These calculated values have been blurred a little, so none is exact

monoclinic HfO2, N_O-Li_i pair by approximate HSE06 -> thermodynamic charge transition level (+3/+2) from the valence band 1.05 eV